Estimates, from a fitted model

compound | ML-estimated average atomic volume [Å³]
CaO2N5.95Br0.05H4 | 10.45
Ti2BiHO6 | 11.45
calcium nickel phosphide CaNi3P | 13.88
SmSi2Ru9 | 14.69
CsTbHgTe3 (space group Cmcm) | 36.7
Se2Br2O3 (space group P2_12_12_1, No. 19) | 21.9
Ni2TeH2SO9 | 10.58
Br4Dy11La7 | 31.0